ML-r²SCAN+U predicts that monoclinic Ba2LaZrO6 (space group C2/m) has a zero-point vibrational energy (ZPVE) of 42.7 meV/atom.